Estimated by a model fitted to DFT

surrogate r2SCAN+rVV10 predicts that Pnma NiSi(001) on P63mc CdBr2(0001) (remark: this method failed a lab check: work of separation) has an interface separation energy of 0.3 J/m2.
surrogate r2SCAN+rVV10 gives the PdCoO<sub>2</sub>(0001) (R-3m)/Co<sub>2</sub>Si(001) (Pnma) interface an interface separation energy of 4.93 J/m2.
surrogate r2SCAN+rVV10 predicts that Rh(111) on NbC(110) (rock salt structure) (remark: this method has passed no lab check, and failed one on pairs that react) has a work of interfacial separation per unit area of 4.91 J/m2.
surrogate r2SCAN+rVV10 gives the YH<sub>2</sub>(110) (Fm-3m)/RbSmO<sub>2</sub>(0001) (R-3m) interface (remark: this method failed a lab check: work of separation) an interface separation energy of 0.24 J/m2.
surrogate r2SCAN+rVV10 gives the PtSn(10-10) (P6<sub>3</sub>/mmc)/Hf(10-11) (P6<sub>3</sub>/mmc) interface an interface separation energy of 3.3 J/m2.
surrogate r2SCAN+rVV10 gives P21/m Nb2Se3(10-1) on I-43d Y2C3(110) an interface separation energy of 1.83 J/m2.
surrogate r2SCAN+rVV10 predicts that the HfMo<sub>2</sub>(111) (Fd-3m)/FePt(100) (P4/mmm) interface has an interface separation energy of 4.88 J/m2.
surrogate r2SCAN+rVV10 predicts that Cmcm NiB(111) on Fm-3m LaTe(100) has an interface separation energy of 1.84 J/m2.
surrogate r2SCAN+rVV10 gives the Nb<sub>3</sub>Te(111) (Pm-3n)/SrMg<sub>2</sub>As<sub>2</sub>(0001) (P-3m1) interface (remark: this method failed a lab check: work of separation) an interface separation energy of 2.26 J/m2.
surrogate r2SCAN+rVV10 gives I4/m Ti4O5(100) on I4/mmm TaNi2(001) an interface separation energy of 3.11 J/m2.
surrogate r2SCAN+rVV10 gives the PdCu<sub>3</sub>(100) (Pm-3m)/CaS(100) (Fm-3m) interface (remark: this method failed a lab check: work of separation) an interface separation energy of 1.13 J/m2.
surrogate r2SCAN+rVV10 gives the Ag<sub>2</sub>F(01-11) (P-3m1)/PdTe(10-10) (P6<sub>3</sub>/mmc) interface an interface separation energy of 0.87 J/m2.
surrogate r2SCAN+rVV10 gives Pnma PtSi(011) on P63/mmc PdTe(10-10) an interface separation energy of 1.58 J/m2.
surrogate r2SCAN+rVV10 predicts that the Ti<sub>2</sub>C(100) (Fd-3m)/ZnSe<sub>2</sub>(100) (Pa-3) interface (remark: this method failed a lab check: work of separation) has an interface separation energy of 2.94 J/m2.
surrogate r2SCAN+rVV10 gives the MnAl(001) (P4/mmm)/Ni<sub>3</sub>S<sub>2</sub>(10-11) (R32) interface an interface separation energy of 2.88 J/m2.
surrogate r2SCAN+rVV10 predicts that the Ni<sub>3</sub>Sn<sub>4</sub>(100) (C2/m)/VRh<sub>3</sub>(100) (Pm-3m) interface has an interface separation energy of 3.62 J/m2.
surrogate r2SCAN+rVV10 gives the BaTe(100) (Fm-3m)/CrSBr(001) (Pmmn) interface an interface separation energy of 0.27 J/m2.
surrogate r2SCAN+rVV10 predicts that Fm-3m Cu(111) on P-31c Ti6O(0001) has an interface separation energy of 4.08 J/m2.
surrogate r2SCAN+rVV10 predicts that the Zr<sub>5</sub>Si<sub>3</sub>(10-10) (P6<sub>3</sub>/mcm)/Mo<sub>2</sub>GaC(0001) (P6<sub>3</sub>/mmc) interface has an interface separation energy of 4.97 J/m2.
surrogate r2SCAN+rVV10 gives the MoC(10-10) (P-6m2)/ScGe<sub>2</sub>(010) (Cmcm) interface an interface separation energy of 3.19 J/m2.
surrogate r2SCAN+rVV10 gives the Pt(111) (Fm-3m)/Ba<sub>2</sub>ZnN<sub>2</sub>(001) (I4/mmm) interface (remark: this method failed a lab check: work of separation) an interface separation energy of 1.6 J/m2.
surrogate r2SCAN+rVV10 predicts that the Pd<sub>7</sub>Se<sub>4</sub>(110) (P2<sub>1</sub>2<sub>1</sub>2)/ZrNi<sub>3</sub>(10-10) (P6<sub>3</sub>/mmc) interface has an interface separation energy of 3.27 J/m2.
surrogate r2SCAN+rVV10 gives the Ti<sub>3</sub>Al(20-21) (P6<sub>3</sub>/mmc)/Au(111) (Fm-3m) interface an interface separation energy of 3.84 J/m2.
surrogate r2SCAN+rVV10 gives the BaNbO<sub>3</sub>(100) (Pm-3m)/NbN(10-12) (P-6m2) interface an interface separation energy of 3.34 J/m2.